Surrogate-model predictions

With estimated r2SCAN+rVV10, we obtain for Pm-3m LuMg(100) on Cmcm ZrGe2(010) a work of separation W_sep of 3.7 J m⁻².
With estimated r2SCAN+rVV10, we obtain for Fm-3m Pt(110) on P63/mmc MoSe2(0001) (remark: this method failed a lab check: work of separation) a work of separation W_sep of 1.6 J m⁻².
With estimated r2SCAN+rVV10, we obtain for the SrTiO3(110) [Pm-3m]/Rb2O(110) [Fm-3m] interface a work of separation W_sep of 0.7 J m⁻².
Calculations on the HfO2(100) [Pca2_1]/Cs2PtCl6(100) [Fm-3m] interface with estimated r2SCAN+rVV10 yield a work of separation W_sep of 0.3 J m⁻².
Calculations on the Ni2B(110) [I4/mcm]/ZrTe(10-11) [P-6m2] interface with estimated r2SCAN+rVV10 yield a work of separation W_sep of 3.5 J m⁻².
Calculations on the Co2Si(100) [Pnma]/Be(10-10) [P6_3/mmc] interface with estimated r2SCAN+rVV10 yield a work of separation W_sep of 5.1 J m⁻².
With estimated r2SCAN+rVV10, we obtain for the PdAs2(110) [Pa-3]/IrAs3(110) [Im-3] interface (remark: this method failed a lab check: work of separation) a work of separation W_sep of 1.8 J m⁻².
With estimated r2SCAN+rVV10, we obtain for P-3m1 PdTe2(0001) on Pnnm PtO2(010) (remark: this method failed a lab check: work of separation) a work of separation W_sep of 1.3 J m⁻².